ML estimates for possibly hypothetical materials:

At the ML-HSE06, on the structure from r2SCAN+rVV10 level, monoclinic Zr2Se3S3 [Pm] shows an ion-clamped dielectric constant from the HSE06 hybrid functional of 7.58.
According to ML-r2SCAN+U, trigonal KCoIO6 [P312] has a high-frequency relative permittivity of 3.98.
At the ML-r²SCAN level, trigonal Lu4In2O9 (lutetium indium oxide) [P-3c1] shows a r2SCAN high-frequency relative permittivity of 4.06.
At the ML-r²SCAN level, trigonal Al6C3N2 [P3m1] shows a high-frequency relative permittivity of 6.41.
At the ML-r²SCAN level, triclinic KHIF7 [P-1] shows a high-frequency relative permittivity of 2.13.
According to ML-r²SCAN, Cs3Na6TaH2O9 [P4/nmm] has a high-frequency relative permittivity of 2.77.
According to ML-HSE06, monoclinic YTi4Ga3Br4O12 [C2/m] has a high-frequency relative permittivity of 4.20.
At the ML-r²SCAN level, SrCe2Se4 [Pnma] shows a r2SCAN high-frequency relative permittivity of 6.33.
At the ML-r²SCAN level, SrF2ScS4 [P21/m] shows a r2SCAN high-frequency relative permittivity of 4.59.
According to ML-HSE06, triclinic V9Sb7O32 [P-1] has a high-frequency relative permittivity of 5.17.
According to ML-HSE06, on the structure from r2SCAN+U, Ti2V2CrRu2O15 [P212121] has a high-frequency relative permittivity of 6.47.
According to ML-r²SCAN, BaCaZnN2 [I4mm] has a high-frequency relative permittivity of 6.19.